# Estimates from a network trained on simulations for materials that may not exist

With ML-r2SCAN+rVV10, we obtain for C10H18O4Sn2 (P-1) an effective mass of electrons of 2.6 m₀.

With ML-DFT-r2SCAN, we obtain for BaLa2WO7 (P2_1/c) an effective mass of electrons of 4 m₀.